# Estimates from a network trained on simulations for known or invented materials

Ca2ClSi2 (C2/m) / ML-r2SCAN / reflectance (λ = 450 nm): 35.2 %
Pt2Ga3Nb3 (Pmmm) / ML-r2SCAN / reflectance (λ = 450 nm): 52.1 %
Hf4TaAl8AgAu6 (P4/mmm) / ML-r2SCAN / reflectance (λ = 450 nm): 49.9 %
CaZnAs2 (I4/mmm) / ML-r2SCAN / reflectance (λ = 450 nm): 33.6 %
BaCaPdIn (R3m) / ML-r²SCAN+rVV10 / reflectance (λ = 450 nm): 41.1 %
MgAg2ZnGa (P3m1) / ML-r2SCAN / reflectance (λ = 450 nm): 66.4 %
Sr2Mg2Co5Hg4Pt9 (P-3m1) / ML-r2SCAN / reflectance (λ = 450 nm): 54.4 %
Y2IrAgZr (P4/mmm) / ML-r2SCAN / reflectance (λ = 450 nm): 43.2 %
La2NiAgC (P4/mmm) / ML-r2SCAN / reflectance (λ = 450 nm): 49.3 %
YbV2Ni9 (Fm-3m) / ML-r2SCAN / reflectance (λ = 450 nm): 66.6 %
CrNiPd (I4mm) / ML-r2SCAN / reflectance (λ = 450 nm): 59.7 %
CaCd4Ti5 (P4/mmm) / ML-r2SCAN / reflectance (λ = 450 nm): 52.5 %
Hf2ScAu6 (Cmce) / ML-r2SCAN / reflectance (λ = 450 nm): 45.3 %
AgGa2 (Cmmm) / ML-r2SCAN / reflectance (λ = 450 nm): 79.0 %
La6Ag5GeSb11 (P-4m2) / ML-r²SCAN+rVV10 / reflectance (λ = 450 nm): 47.5 %
Ac3Cu6P4PbO6 (P-1) / ML-r2SCAN / reflectance (λ = 450 nm): 31.3 %
SrBa2Ir (R-3m) / ML-r2SCAN / reflectance (λ = 450 nm): 40.3 %
Bi2Zr3S6 (P6_3/mcm) / ML-r²SCAN+rVV10 / reflectance (λ = 450 nm): 34.1 %
IrPt3Bi4 (I222) / ML-r2SCAN / reflectance (λ = 450 nm): 56.6 %
CoCu4 (R-3) / ML-r2SCAN / reflectance (λ = 450 nm): 60.1 %
WCu3 (I4/mmm) / ML-r2SCAN / reflectance (λ = 450 nm): 53.3 %
Sn2Bi (Fmmm) / ML-r²SCAN+rVV10 / reflectance (λ = 450 nm): 83.4 %
Zr2Ru5MgSi2 (P4/mbm) / ML-r2SCAN / reflectance (λ = 450 nm): 50.5 %
Cu2ZrTe2Se (C2/m) / ML-r2SCAN / reflectance (λ = 450 nm): 36.7 %